C5H4O2 (space group Pna21, #33), (010) face | ML-r2SCAN | ESS − EV (filled surface states): 0.173 eV
silver bismuth fluoride (Ag3BiF6) (space group P21/c, #14) | ML-r2SCAN+rVV10 | energy of cohesion: 3.46 eV per atom
Ni2Si (101) (Co2Si type)/Pt (111) interface | ML-r2SCAN+rVV10 (remark: this method failed a lab check) | equilibrium wetting angle θeq: 9 °
CaNd2GeN (space group P4/mmm) | ML-r2SCAN | vm: 3.49 km s⁻¹